ML estimates.

When Sc vacancy in Sc2Te2Se (space group R-3m) (in the growth that favours it most) is calculated with ML-r2SCAN+rVV10 with HSE06 band edges (remark: further charges may be stable), the formation energy with Fermi level in mid gap is 1.36 eV.
We ran ML-HSE06 + spin-orbit coupling on the junction between In0.25Ga0.75As0.6875Sb0.3125 and aluminum arsenide, pseudomorphic on InP(001) (remark: this method failed a lab check) and found that its hole barrier from the first layer into the second is 0.75 eV.
We ran ML-DFT-r2SCAN on Ca2(CN2)Cl2 (space group C2/m) and found that its estimated band gap is 4.96 eV.
When 73.4TiO2–26.6B2O3 glass (mol%) is calculated with ML-r2SCAN+rVV10 (remark: a learned potential made the glass), the Young's modulus is 85 GPa.